At the ML-r2SCAN level, the Ta3Sn–AlSb(110) interface shows an interface energy of 0.99 J/m².

At the ML-HSE06 level, Si on Ga's site in GaAlN2 [P3m1] (remark: further charges may be stable) shows a transition level above valence band (+1/0) of 4.19 eV.

At the ML-r²SCAN+rVV10 with HSE06 band edges level, As at the Te position in TeF4 [P41] (growth conditions giving the lowest defect formation energy) (remark: further charges may be stable) shows a formation energy with Fermi level in mid gap of 0.64 eV.

At the ML-r²SCAN with HSE06 band edges level, Zr on Y's site in KY3F10 [Fm-3m] (in the growth that favours it most) (remark: further charges may be stable) shows a formation energy with Fermi level in mid gap of -1.98 eV.

According to an ML model of the study of adsorption in HSE06 (starting from r²SCAN's structures), a (3-2-12) slab of FeGd(BO3)2 [R-3] has an adsorption energy of NH3 by HSE06 of -1.08 eV.

According to ML-r2SCAN, glassy W0.64Zr0.36 (remark: a learned potential made the glass) has a formation energy of 0.31 eV/atom.

According to ML-r2SCAN, CuPtS2 [Pmna] has a formation energy of -0.38 eV/atom.

According to ML-HSE06, Zn3In3As3W3Se3S7 [P-4m2] has a predicted band gap of 0.99 eV.

According to ML-r2SCAN, Y3MgNbPd3Au3 [Cmcm] has a predicted band gap of 0.00 eV.

According to ML-r2SCAN, ScPt on GaN(10-10) has an interface energy of -0.13 J/m².

At the ML-r2SCAN level, Fe2NbGa [P4/mmm] shows a plasma frequency of 2.57 eV.

According to ML-r²SCAN+rVV10, double-layer Nb3STe6 (remark: this method failed a lab check) has a work of separation of 0.367 J/m².

According to ML-r²SCAN+rVV10, a (11-20) slab of PtOsFr8F24 [R3m] has an ionization energy of 5.94 eV.

At the ML-r2SCAN level, the (100) surface of Hg3Cl2 [Fdd2] shows an ionization energy of 6.14 eV.

At the ML-r²SCAN+rVV10 level, Ta0.55Al0.27Nb0.12Si0.06Ox glass (remark: a learned potential made the glass) shows a density of 5.93 g/cm³.

According to ML-HSE06, ordered Mg0.5Zn0.5SiGeO5 [R-3] has a predicted band gap of 5.60 eV.